Values estimated by a neural network

With ML-r2SCAN+rVV10, quasi-harmonic to first order, we obtain for Bi4As3Se [Pm] an average linear CTE at room temperature (r2SCAN) of 17 ×10⁻⁶ K⁻¹.